1. C₈H₂₀N₂O₂S (C2/c): ML-r2SCAN+rVV10 shifted to the HSE06 gap photon energy hν at the 1 per micron onset of direct absorption 7.30 eV
2. TeO₃(011̄2)/Cu(111) interface: ML-r2SCAN+rVV10 minimum interfacial distance 1.80 Å
3. SnO₂(101) contacted by Ta₅B₆(010): ML-r2SCAN+rVV10 with HSE06 band edges (remark: this method failed a lab check) φ_Bp 2.99 eV
4. CaI₂(0001)/AlTi₄N₃(0001) interface: ML-r2SCAN+rVV10 minimum interfacial distance 2.91 Å
5. K₅TcO₆ (C2/m): ML-r2SCAN+SOC r²SCAN bandgap including SOC 1.97 eV
6. interface between Mg₂Au and Si(001), with segregated Ir: ML-r2SCAN with HSE06 band edges (remark: this method failed a lab check) φ_Bp 0.65 eV
7. TiGe₃Zn₂ (P4/mmm): ML-r²SCAN negative of the ratio of the real to the imaginary part of the permittivity at 633 nm 0.13
8. K2RbInAs2 (Ibam): ML-HSE reflectivity below the band gap 0.181
9. CrSbH₄ (Pmn2₁): ML-r2SCAN+U m*_h,∥c 0.72 m_0
10. Mg₂Ag₃Sn (P2/m): ML-r²SCAN ε_2^inter(0.75 eV) 56
11. CaTi₂Al₂ (P4/nmm): ML-r²SCAN lowest bare plasma energy over all polarisations 1.00 eV
12. Ti2PdIr (P4/mmm): ML-r²SCAN absorption cross section per unit volume of a small sphere in water from 400 to 700 nm 12.6 μm²/μm³